Estimated by a model fitted to DFT

| formula | symmetry | case | theory | result |
|---|---|---|---|---|
| monoclinic ZrO2 | - | chromium interstitial beside aluminum substituting for zirconium | estimated HSE06 | binding energy (positive if they attract) (between neutral defects) 4.04 eV |
| β-Ga2O3 | - | F in place of one O atom next to a Co atom at an interstitial site | estimated HSE06 | binding energy evaluated at the conduction band's bottom -0.27 eV |
| diamond cubic Si | Fd-3m | Al_Si-N_i pair | ML-predicted HSE06 | binding energy of the pair in charge state 0 1.15 eV |
| zinc-blende GaP | F-43m | In on Ga's site next to O on P's site | ML-estimated HSE06 | binding energy for In_Ga(0) + O_P(-1) → In_Ga–O_P(-1) 0.63 eV |
| zinc-blende InP | - | B-on-In substitution in the first coordination shell of a vacancy on the P sublattice | surrogate HSE06 | binding energy (positive if they attract) (Fermi level at the conduction band's bottom) -0.11 eV |
| bixbyite In2O3 | - | Al_In substitution next to Re at an In site | ML-HSE06 | E_B (neutral) 0.09 eV |
| tetragonal SnO | - | Ge at a site normally held by Sn directly beside N at an interstitial site | surrogate HSE06 | binding energy at E_F = mid-gap 0.34 eV |
| wurtzite GaN | - | 1NN complex of Te at a site normally held by N with substitutional Hf on the Ga site | surrogate HSE06 | reaction energy gain for Hf_Ga(+1) + Te_N(+1) → Hf_Ga–Te_N(+2) -0.57 eV |
| α-Al2O3 | - | C at a site normally held by Al immediately neighbouring substitutional Br on the O site | ML-HSE06 | charge-conserving binding energy for Br_O(+1) + C_Al(-1) → Br_O–C_Al(0) 1.96 eV |
| bixbyite Sc2O3 | - | single Hf atom replacing Sc and Na occupying one Sc site side by side | surrogate HSE06 | neutral complex dissociation energy 4.55 eV |
| Hf0.5Zr0.5O2 in hafnia's polar orthorhombic form, with Hf and Zr in alternate (001) planes | - | Al in place of one Zr atom beside Ag at a Zr site | ML-estimated HSE06 | binding energy (positive if they attract) (Ag_Zr(-3) + Al_Zr(-1) → Ag_Zr–Al_Zr(-4)) -0.01 eV |
| cubic Y2O3 | Ia-3 | nearest-neighbor pair of substitutional Sn on the Y sublattice and Ca replacing an Y atom | surrogate HSE06 | pair binding energy (Ca_Y(0) + Sn_Y(+1) → Ca_Y–Sn_Y(+1)) 0.35 eV |
| hafnon, HfSiO4 | - | one Cl atom in place of a host O atom as a nearest neighbour of substitutional La on the Hf site | ML-estimated HSE06 | binding energy of the +2 complex 0.37 eV |
| CuAu-I ordered InGaAs2 | P-4m2 | B_Ga-In_Ga pair, an ordered alloy | estimated HSE06 | binding energy for E_F pinned at the conduction band's bottom 0.08 eV |
| A-type La2O3 | - | Mo substituting for La with the C_O substitutional defect as its nearest neighbour | surrogate HSE06 | neutral complex dissociation energy 2.58 eV |
| SiGe, ordered as zinc blende (the real alloy is random) | - | nearest-neighbor pair of P at a Si site and B on the Si site | ML-HSE06 | binding energy evaluated at mid-gap 0.28 eV |
| zinc blende gallium arsenide | - | complex formed by a vanadium interstitial and a Li interstitial | ML-predicted HSE06 | pairing energy (Li(i)^+ + vanadium(i)^2+ ⇌ (Li(i)-vanadium(i))^3+, energy released on pairing) -0.45 eV |
| monoclinic HfO2 | - | Nb substituting for Hf paired with Re in place of one Hf atom | surrogate HSE06 | binding energy at E_F = mid-gap -0.13 eV |
| rock-salt MgO | - | substitutional C on the O sublattice paired with substitutional Li on the Mg sublattice | ML-predicted HSE06 | neutral complex dissociation energy 2.85 eV |
| cubic CaF2 | - | niobium replacing a calcium atom next to a Li_i interstitial | ML-predicted HSE06 | neutral-state association energy 1.65 eV |
| zinc-blende CdTe | - | F_Te-Mn_i pair | ML-estimated HSE06 | equilibrium binding energy at mid-gap 0.14 eV |
| cubic AlAs | - | V_Al vacancy beside a zirconium atom occupying an aluminum site | ML-estimated HSE06 | binding energy, neutral complex from neutral partners 1.83 eV |
| wurtzite AlN | - | germanium on the aluminum site next to a sodium atom occupying an aluminum site | ML-predicted HSE06 | complex binding energy with E_F at the conduction band's bottom -0.5 eV |
| crystalline InGaZnO4, with Ga and Zn ordered in rows | - | As on In's site next to Y on Ga's site | ML-HSE06 | binding energy in the neutral charge state 0.31 eV |